Predictions of a model fitted to DFT for possibly hypothetical materials (not first-principles results)

Q: What does ML-r²SCAN+rVV10 give for glassy Hf-Si-Al-O (cation ratio Hf:Si:Al = 49:37:14) (remark: a learned potential made the glass)?
A: The formation energy is -3.3 eV per atom.

Q: What does ML-r²SCAN+rVV10 give for glassy Si24.8Al11.4B5.9O22.6N35.3 (remark: a learned potential made the glass)?
A: The E is 179 GPa.